## SrCa$_4$YAu$_4$ in R$\bar{3}$m
ML-r2SCAN meta-GGA results
predicted electronic band gap: 0.00 eV

## LiSnP in P3m1
ML-r2SCAN+rVV10 results
predicted electronic band gap: 0.61 eV

## CaNpO$_2$F$_5$ in C2/m
ML-r2SCAN+U results
predicted electronic band gap: 1.72 eV

## CdAl$_2$SnN$_4$ in Pm
ML-r2SCAN+rVV10 results
predicted electronic band gap: 1.24 eV

## RbAgZrS3 in P21/m
ML-r2SCAN+rVV10 results
predicted electronic band gap: 1.04 eV

## Zr$_3$Pd$_2$Al in P4/mmm
ML-r2SCAN meta-GGA results
predicted electronic band gap: 0.00 eV

## ScAgRhPd in F$\bar{4}$3m
ML-r2SCAN meta-GGA results
predicted electronic band gap: 0.00 eV

## NdGaTe$_2$ in Cmcm
ML-r2SCAN+rVV10 results
remark: 4f levels left out
predicted electronic band gap: 0.00 eV